Neural-network predictions for materials that may not exist (not first-principles results)

When Pb4ZrSn2TeO13 (space group P21) (temperature: 300) is calculated with ML-r²SCAN, the isotropic average of the lattice thermal conductivity tensor at 300 K without isotopic disorder (phonon Boltzmann equation, r2SCAN meta-GGA) is 0.9 W m⁻¹ K⁻¹.
When Co4FeGa3 (space group #123) is calculated with ML-r²SCAN, the intraband plasma frequency is 4.2 eV.
We ran ML-r2SCAN+rVV10 on CsCuIr4Si4 (space group #123) and found that its estimated Eg is 0.0 eV.
When Au5Ba6Bi17Hf2Te8 (space group #5) is calculated with ML-HSE06, the estimated Eg is 0.1 eV.
When amorphous As31Sb16Se53 is calculated with an ML model of a learned potential, the ρ_mass is 4.6 g/cm³.
We ran ML-r²SCAN on V(Ni)^× in Cu2Ga7Ni3Y (space group #166) (Ni-rich limit) and found that its E_form is 0.9 eV.
We ran ML-r2SCAN with HSE06 band edges on Pt(Ge) in CaGe2O5 (space group #2) (remark: further charges may be stable) and found that its transition level ε(1+/0) measured from the VBM is 1.2 eV.
We ran ML-r²SCAN on HO10P3RbSm (space group #2) (remark: without LO-TO splitting) and found that its highest optical phonon frequency at Γ is 2652 cm⁻¹.
When HfNb2Pt4Sc (space group #187) is calculated with ML-r²SCAN, the modulus of rigidity (G) is 73 GPa.
When Pt(i) migration in PtSbTi (space group #216) (path: the easiest) is calculated with ML-r2SCAN on a learned potential's paths, the migration barrier Em is 0.9 eV.
When C2HfN4 (space group #15) is calculated with ML-r²SCAN, the high-frequency dielectric constant ε∞ (r2SCAN) is 4.4.
We ran ML-r²SCAN on AcKNaO5Ta (space group #129) (300 K) and found that its κ_lat without phonon-isotope scattering is 2.4 W m⁻¹ K⁻¹.
When a NbB/β-Ga2O3(100) stack is calculated with ML-r2SCAN with HSE06 band edges (remark: this method failed a lab check), the barrier height ΦBn is 0.3 eV.
We ran ML-r2SCAN+rVV10 on YZrNbOx glass (Y:Zr:Nb = 56:28:16) (remark: a learned potential made the glass) and found that its Young's modulus E is 119 GPa.
We ran ML-r²SCAN on Gd2Te3(010) (space group #56) (from the bulk band edges) and found that its valence band maximum below the vacuum level is 4.9 eV.
When AcBrCl2(10-2) (space group #6) is calculated with ML-r²SCAN, the surface energy is 0.2 J m⁻².